# Neural-network predictions for possibly hypothetical materials

With ML-r2SCAN+rVV10, we obtain for monolayer GeSe on Co(10-10) an unrelaxed work of adhesion of 3.07 J/m2.
With ML-r2SCAN+rVV10, we obtain for AgBS2 [No. 4] a mh of 1.36 mₑ.
With ML-r2SCAN meta-GGA, we obtain for Nb3Te2 [No. 139] a formation enthalpy of -0.37 eV per atom.
With ML-r2SCAN with HSE06's shift, we obtain for amorphous Ti51Nb28La13Zr8 oxide (remark: a learned potential made the glass; this method failed a lab check) an estimated band gap energy by the Tauc method of 4.17 eV.
With ML-r2SCAN+rVV10, we obtain for ordered Al0.125Ga0.875PbF7 [No. 69] a formation enthalpy of -2.51 eV per atom.
Calculations on Ni2GaGe3 [No. 224] with ML-r2SCAN meta-GGA yield a shear modulus G of 45.6 GPa.
Calculations on a neutral O vacancy in Rh11O15N [P1] (O-rich) with ML-r2SCAN meta-GGA yield a formation energy of 2.81 eV.
Calculations on amorphous Zr36Ti36Sn21Si7 oxide with ML-r2SCAN+rVV10 (remark: a learned potential made the glass) yield a modulus of elasticity of 123 GPa.
With ML-HSE06 hybrid DFT, we obtain for GaScO3 [No. 62] an estimated E_gap of 5.83 eV.
Calculations on WCo3 [No. 187] with ML-r2SCAN meta-GGA yield a bare plasma frequency ωpl of 4.35 eV.
With an ML model of a dielectric-dependent hybrid + spin-orbit coupling, we obtain for the β-(In0.25Ga0.75)2O3/β-Al1.5In0.25Ga0.25O3 heterojunction grown on β-AlGaO3(001) (remark: this method failed a lab check) a ΔEv (β-In0.5Ga1.5O3 relative to β-Al1.5In0.25Ga0.25O3) of 0.48 eV.
Calculations on tantalum in aluminum at 500 K with ML-r2SCAN meta-GGA yield a Gibbs energy of GB segregation of -0.32 eV.
With ML-HSE06 + spin-orbit coupling, we obtain for Ge/In0.375Ga0.625As0.75Sb0.25 on In0.625Al0.375As(001) (remark: this method failed a lab check) a ΔEc (In0.375Ga0.625As0.75Sb0.25 relative to Ge) of 0.00 eV.
With ML-r2SCANh, we obtain for ZnAlSbTe [No. 31] a high-frequency dielectric constant ε∞ of 8.5.
Calculations on the (130) Rb2EuGaSi4O12 surface [No. 15] with ML-r2SCAN meta-GGA yield a surface energy γ of 0.89 J/m2.
With ML-r2SCAN+rVV10, we obtain for Pb5Ti6SnO18 [No. 12] a mh of 1.63 mₑ.
Calculations on Mg7Sn2Sb2 [No. 227] with ML-r2SCAN+rVV10 yield a formation enthalpy of -0.29 eV per atom.
Calculations on the (2-1-13) KSr3Ir3Rh3O19 surface [No. 146] with ML-r2SCAN meta-GGA yield a surface energy γ of 0.83 J/m2.
With ML-r2SCAN meta-GGA, we obtain for Ca5La6Y6Mg2Ag5 [No. 63] a bare plasma frequency ωpl of 1.52 eV.
Calculations on the TaRu/Si(111) interface with ML-r2SCAN with HSE06 band edges (remark: this method failed a lab check) yield an n-type Schottky barrier of 0.55 eV.
With ML-r2SCAN meta-GGA, we obtain for In2Ag6GePbO10 [Amm2] an estimated E_gap of 0.00 eV.
Calculations on Pm2Tm4Cu3O12 [No. 1] with ML-r2SCAN+U yield a bulk modulus of 151 GPa.
Calculations on ordered Ba0.75Ca0.25Se0.5S0.5 [No. 8] (temperature: 300) with ML-r2SCAN+rVV10 yield a lattice contribution to the thermal conductivity at 300 K (directional average, single isotope per element, r2SCAN + BTE) of 3.24 W m⁻¹ K⁻¹.
Calculations on Y3RhO [Cmcm] with ML-r2SCAN, quasi-harmonic to first order yield an average linear CTE at 300 K (r2SCAN) of 11.9 ppm/°C.